Crystal, Space group, System, Functional, Remark, Result
monoclinic GaPO4·H2O, C2/c, -, ML-HSE06, -, predicted band gap 6.5 eV
NaIr5P3, P4/nmm, -, ML-r²SCAN, -, formation energy -0.5 eV/atom
MgMnTe2, R3m, -, ML-r²SCAN+rVV10, -, shear modulus 12 GPa
rhombohedral B6P(0001) deposited on half-Heusler DyNiSb(100), -, -, ML-r²SCAN+rVV10 with HSE06 band edges, 4f levels left out, valence offset (film less substrate) -1.7 eV
tetragonal AgInSe2(101)/defect chalcopyrite ZnIn2Te4(100), -, -, ML-r²SCAN+rVV10, this method failed a lab check, work of separation 0.4 J/m²
β-Al1.25Y0.5Ga0.25O3/β-AlIn0.5Ga0.5O3 heterostructure on β-Al0.25Ga1.75O3(010), -, -, an ML model of a dielectric-dependent hybrid + spin-orbit coupling, this method failed a lab check, electron barrier from the first layer into the second -1.7 eV
tetragonal CsAlN4H8, P4/n, -, ML-HSE06, -, predicted band gap 4.9 eV
delafossite PtCoO2(0001)/hexagonal WSe2(0001), -, -, ML-r²SCAN+rVV10, this method failed a lab check, work of separation 1.9 J/m²
amorphous Al2O3–V3Pt interface, -, -, ML-r²SCAN, a learned potential made the glass; this method failed a lab check, effective work function 4.2 eV
Dy on 4H-SiC(000-1), -, -, ML-r²SCAN, -, interface energy 0.8 J/m²
monoclinic Cr2Ta2C3, C2/m, (31-1) facet, ML-RPBE, -, adsorption energy of H by RPBE -0.6 eV
a-SiGeBOx (Si:Ge:B = 64:29:7), -, -, ML-r²SCAN+rVV10, a learned potential made the glass, formation energy -2.6 eV/atom